Surrogate-model predictions

Formula  Theory  Remark  Work of separation [J/m2]
RuO₂(100) (rutile structure)–Sr(111) interface  ML-r2SCAN+rVV10  this method has passed no lab check, and failed one on pairs that react  3.24
R3̄m PdCoO₂(0001)/Pm3̄m AuZn(111)  ML-r2SCAN+rVV10  -  3.77
Pb-ended PbTiO₃(100) (tetragonal perovskite structure)–Ag(001) interface  ML-r2SCAN+rVV10  this method failed a lab check: a work of adhesion's change between two substrates  0.69
Fm3̄m Rh(100)/R3̄m Ba₃P₂O₈(011̄5)  ML-r2SCAN+rVV10  this method failed a lab check: work of separation  1.2
Pm3̄m AuZn(100)/P4₃2₁2 ZnP₂(001)  ML-r2SCAN+rVV10  this method failed a lab check: work of separation  1.31
B-ended ScB₂(112̄1) (aluminium diboride structure)–Li(110) interface  ML-r2SCAN+rVV10  this method has passed no lab check, and failed one on pairs that react  2.68
Cmc2₁ Gd₃GaO₆(110)/Ama2 Sr₂GeSe₄(100)  ML-r2SCAN+rVV10  -  0.79
P6₃/mmc CuS(0001)/Fm3̄m Rb₂PbCl₆(111)  ML-r2SCAN+rVV10  this method failed a lab check: work of separation  0.86
Pm3̄m VIr₃(110)/Fm3̄m BaO(100)  ML-r2SCAN+rVV10  this method failed a lab check: work of separation  1.47
Fd-3m LiGa(110) on Im-3m Fe(110)  ML-r2SCAN+rVV10  -  2.87
P6₃/mmc InSe(0001)/Pnma YCuS₂(001)  ML-r2SCAN+rVV10  -  0.3
P-6m2 WN(0001) on P6/mmm YCu5(11-21)  ML-r2SCAN+rVV10  -  4.45
Fm3̄m LiBr(100)/C2/m Ga₂O₃(100)  ML-r2SCAN+rVV10  -  0.32
Fd3̄m LuRh₂(110)/F4̄3m GaSb(110)  ML-r2SCAN+rVV10  this method failed a lab check: work of separation  2.63
Pm3̄n V₃Sb(100)/Cmmm CdUO₄(010)  ML-r2SCAN+rVV10  this method failed a lab check: work of separation  2.4
Pm-3m CoGa(110) on Fm-3m ScAs(100)  ML-r2SCAN+rVV10  -  1.72